# ML estimates for materials that may not exist

formula & symmetry & functional & formation energy [eV per atom] \\
\hline
Rh4Ni8Fe9Zn3 & P-3m1 & ML-r²SCAN & -0.15 \\
MgCl2 & P42/mnm & ML-r²SCAN & -2.17 \\